Estimates for ideal, clean interfaces

With ML-predicted r2SCAN+rVV10, we obtain for P4/mmm CuAu(110) on P63/mmc Ti(10-11) a work of separation of 4 J/m².

Calculations on Ag2F (10-10) [P-3m1]/ZnSe (100) [F-43m] with ML-predicted r2SCAN+rVV10 (remark: this method failed a lab check: work of separation) yield a work of separation of 1.3 J/m².